Predictions of a model fitted to DFT for known or invented materials (not simulated directly):

Crystal, Theory, Intergranular segregation free energy [eV]
Sn solute in Ta at 900 K, ML-r2SCAN, -0.4
Sn solute in Rh at 450 K, ML-r2SCAN, -0.6
Zr solute in Au at 800 K, ML-r2SCAN, -0.2
S solute in Ti at 750 K, ML-r2SCAN, -0.5
Se solute in Ag at 900 K, ML-r2SCAN, -0.3
Sn in hcp Co at 500 K, ML-r2SCAN, -0.6
Al solute in Rh at 800 K, ML-r2SCAN, -0.2
O solute in Ag at 450 K, ML-r2SCAN, -0.4
Ga solute in Al at 550 K, ML-r2SCAN, -0.2
Sn in hcp Co at 600 K, ML-r2SCAN, -0.6
O in Pt at 550 K, ML-r2SCAN, -0.5
Zr in Rh at 750 K, ML-r2SCAN, -0.5
Bi solute in Ni at 400 K, ML-r2SCAN, -1.2
La solute in Ni at 700 K, ML-r2SCAN, -2.2
Rh solute in Al at 400 K, ML-r2SCAN, -0.5
Na solute in Au at 500 K, ML-r2SCAN, -0.3
Te solute in Rh at 550 K, ML-r2SCAN, -0.9
Ta solute in Al at 500 K, ML-r2SCAN, -0.3
H in Ag at 600 K, ML-r2SCAN, 0.0
Tl in Cu at 700 K, ML-r2SCAN, -0.7
La solute in Al at 650 K, ML-r2SCAN, -1.8
S solute in hcp Co at 400 K, ML-r2SCAN, -1.0
Pt in Ti at 400 K, ML-r2SCAN, -0.4
F solute in Al at 650 K, ML-r2SCAN, -0.7
Zr in Ag at 500 K, ML-r2SCAN, -0.2
V solute in W at 400 K, ML-r2SCAN, -0.2
B in Au at 750 K, ML-r2SCAN, -0.2
Y solute in Co at 400 K, ML-r2SCAN, -1.5
Ga solute in Co at 450 K, ML-r2SCAN, -0.2
F in Pt at 550 K, ML-r2SCAN, -0.6